According to ML-r2SCAN+rVV10 with HSE06 band edges, Si on S's site in HfS3 (P21/m) (remark: further charges may be stable) has a transition level above valence band (+1/0) of 1.10 eV. According to ML-hybrid DFT (HSE06), Li on the Ca site in scheelite-type calcium selenate (remark: further charges may be stable) has a transition level above valence band (+1/0) of 0.57 eV. According to ML-hybrid DFT (HSE06), Au on the Zn site in MgZnGe₂P₄ (I4̄) (remark: further charges may be stable) has a transition level above valence band (+1/0) of 0.24 eV. According to ML-DFT (r2SCAN), N on O's site in B2O3 (R-3c) (remark: further charges may be stable) has a transition level above valence band (+1/0) of 0.96 eV. According to ML-r2SCAN with HSE06 band edges, P on the Te site in ZnInPTe (R3m) (remark: further charges may be stable) has a transition level above valence band (+1/0) of 0.01 eV. According to ML-hybrid DFT (HSE06), a native Cd interstitial in CdZnTe₂ (P4̄m2) (remark: further charges may be stable) has a transition level above valence band (+1/0) of 1.43 eV. At the ML-hybrid DFT (HSE06) level, N on the O site in orthorhombic perovskite yttrium scandate (remark: further charges may be stable) shows a transition level above valence band (+1/0) of 1.87 eV. At the ML-hybrid DFT (HSE06) level, Br on the Se site in CaY₂HfSe₆ (C2/m) (remark: further charges may be stable) shows a transition level above valence band (+1/0) of 1.95 eV. At the ML-r2SCAN+rVV10 with HSE06 band edges level, Sb on the Sn site in MgSnAsP (I2₁2₁2₁) (remark: further charges may be stable) shows a transition level above valence band (+1/0) of 1.38 eV. At the ML-r2SCAN with HSE06 band edges level, Pd on the Li site in lithium cyanamide (Li₂CN₂) (I4/mmm) (remark: further charges may be stable) shows a transition level above valence band (+1/0) of 1.79 eV. At the ML-r2SCAN with HSE06 band edges level, a missing F atom in rhombohedral gallium fluoride (remark: further charges may be stable) shows a transition level above valence band (+1/0) of 6.06 eV. At the ML-hybrid DFT (HSE06) level, In on the Ca site in CaAgInSe₃ (P2₁/m) (remark: further charges may be stable) shows a transition level above valence band (+1/0) of 0.67 eV. According to ML-r2SCAN+rVV10 with HSE06 band edges, Y on the Fe site in Y₃ScFeSe₃S₃ (Cmcm) (remark: further charges may be stable) has a transition level above valence band (+1/0) of 1.00 eV. At the ML-hybrid DFT (HSE06) level, Bi on the Ti site in BiCuTiO₄ (P4mm) (remark: further charges may be stable) shows a transition level above valence band (+1/0) of 0.50 eV. According to ML-r2SCAN with HSE06 band edges, H in an interstitial position in Ta₂Pt₃Se₈ (Pbam) (remark: further charges may be stable) has a transition level above valence band (+1/0) of 0.99 eV. At the ML-hybrid DFT (HSE06) level, Sb on the Ge site in Sr₃GeO (Pnma) (remark: further charges may be stable) shows a transition level above valence band (+1/0) of 0.72 eV. According to ML-hybrid DFT (HSE06), I on the O site in Pr₂ZnNiO₆ (P2₁/c) (remark: further charges may be stable; 4f levels left out) has a transition level above valence band (+1/0) of 1.70 eV. According to ML-r2SCAN with HSE06 band edges, O on N's site in MgB9N (R-3m) (remark: further charges may be stable) has a transition level above valence band (+1/0) of 2.37 eV. At the ML-r2SCAN+rVV10 with HSE06 band edges level, Co on the Zn site in Cd₃ZnSe₄ (P4̄3m) (remark: further charges may be stable) shows a transition level above valence band (+1/0) of 0.12 eV. According to ML-r2SCAN+rVV10 with HSE06 band edges, As on the O site in K₄Pt₂OBr₁₀ (I4/mmm) (remark: further charges may be stable) has a transition level above valence band (+1/0) of 0.92 eV. According to ML-r2SCAN with HSE06 band edges, Cu on the O site in neodymium oxychloride (NdOCl) (P4/nmm) (remark: further charges may be stable; 4f levels left out) has a transition level above valence band (+1/0) of 3.59 eV. At the ML-hybrid DFT (HSE06) level, O vacancy in Rh2O3 (P-3m1) (remark: further charges may be stable) shows a transition level above valence band (+1/0) of 0.56 eV. According to ML-DD-RSH-CAM, a missing Se atom in Cu₃TaSe₂S₂ (Cmm2) (remark: further charges may be stable) has a transition level above valence band (+1/0) of 1.17 eV. According to ML-hybrid DFT (HSE06), O vacancy in Bi2WO6 (P212121) (remark: further charges may be stable) has a transition level above valence band (+1/0) of 3.19 eV. At the ML-hybrid DFT (HSE06) level, S on Cl's site in C12H8Cl6O2 (P-1) (remark: further charges may be stable) shows a transition level above valence band (+1/0) of 0.80 eV. At the ML-hybrid DFT (HSE06) level, Sc on Y's site in Y3Au3Bi4 (I-43d) (remark: further charges may be stable) shows a transition level above valence band (+1/0) of 0.01 eV. According to ML-r2SCAN with HSE06 band edges, Cl on the O site in zircon-type yttrium orthovanadate (remark: further charges may be stable) has a transition level above valence band (+1/0) of 3.18 eV. At the ML-r2SCAN with HSE06 band edges level, Mn on the La site in monoclinic lanthanum vanadate (remark: further charges may be stable) shows a transition level above valence band (+1/0) of 1.62 eV. According to ML-hybrid DFT (HSE06), a native Pd interstitial in Nb₂Pd₃Se₈ (Pbam) (remark: further charges may be stable) has a transition level above valence band (+1/0) of 0.39 eV. According to ML-hybrid DFT (HSE06), Cl on the O site in hafnium molybdate (HfMo₂O₈) (C2/c) (remark: further charges may be stable) has a transition level above valence band (+1/0) of 3.09 eV. According to ML-hybrid DFT (HSE06), a missing Ge atom in Cd₂GeSe₄ (Pnma) (remark: further charges may be stable) has a transition level above valence band (+1/0) of 0.99 eV. According to ML-hybrid DFT (HSE06), Si on N's site in Si3N4 (P31c) (remark: further charges may be stable) has a transition level above valence band (+1/0) of 3.95 eV.